Estimates, from a fitted model

# ML-estimated thermal conductivity k [W/(m K)]; ML-estimated melting point [K]; ML-estimated formation energy [eV per atom]; ML-estimated volume per atom [Å^3]; ML-estimated modulus of compression [GPa]
SrPd(ClO3)4 1.68 519 -0.54 15.5 20.0
K3Bi2Br9 0.331 778 -1.29 36 13.8
LiN2 15.0 652 -0.15 10.0 32.3
SnH6C2O 2.19 324 -0.29 12.0 7.9
EuLa2O4 2.03 2165 -3.59 16.6 98
Zn1.33Sr0.67RuO4 (space group I4_1/acd, No. 142) 2.40 1566 -1.81 12.0 143
PdAs3 11.2 960 -0.23 19.4 102
Hf3Ti6AgS20In 1.29 1443 -1.39 21 57
EuMnB2 8.4 1728 -0.43 13.4 108
Mg8Sn3Si 3.84 1129 -0.26 25 44.9
FO3SeYb 2.55 1306 -2.53 13.5 68
LiPb4ClO4 (space group P4/n, No. 85) 1.20 1003 -1.35 20 23.8
LiY0.34Lu0.66F4 4.00 1133 -4.04 11.7 85
copper(I) perrhenate 1.80 801 -1.35 13.3 43.4
C4HCl2LiO4 2.32 429 -0.84 14.0 12.2
AuSe1.2S0.8 2.02 781 -0.03 22 34.1
Ge0.98Sn0.02V4S8 2.16 1595 -0.98 17.5 82
Eu2Au5Cl21 1.03 485 -0.92 27 15.1
Ca1.008Mg0.984Fe0.005Mn0.0028Pd0.0002C2O6 5.7 1313 -2.39 10.6 98
Cs4NbAg2I11 0.303 768 -1.08 42 13.3
Ba3Hf2S7 0.96 1841 -2.14 26 69
Ga1.17Sb0.83Te0.15 6.5 924 -0.24 28 57
iodine trifluoride 1.14 355 -1.33 17.3 13.5
Ca4LuB3O10 2.57 1821 -3.29 12.3 105
Zr0.55Ti0.45CoSb 11.7 1760 -0.72 17.9 131
Tb2Zr2O7 1.95 2527 -3.84 13.2 170
LiCl0.94O0.06 2.61 875 -2.11 16.7 35.9
NaCaO2 7.0 1664 -2.30 13.2 77
CaMg2P2 6.7 1801 -1.12 22 58
Dy5Li7 19.1 775 0.00 26 25.9
Nd3Al5O12 8.3 2121 -3.62 11.4 177
Sr0.69Eu1.31GeSe4 0.95 1330 -1.51 28 38.3